# Learned estimates of DFT results for known or invented materials (not first-principles results)

Q: What does ML-r²SCAN give for ThCr4Si2Ge (Pnnm)?
A: The estimated E<sub>g</sub> is 0.00 eV.

Q: What does ML-r2SCAN+U give for Sc6FeCu2Ni6O16 (P3m1)?
A: The estimated E<sub>g</sub> is 1.55 eV.

Task: estimate the ML-r²SCAN result for Bi<sub>2</sub>In<sub>4</sub>Ti<sub>6</sub>C<sub>2</sub>N (P-4).
Answer: estimated E<sub>g</sub> 0.00 eV

Q: What does ML-r²SCAN give for LiThAgAs2 (P3m1)?
A: The estimated E<sub>g</sub> is 1.17 eV.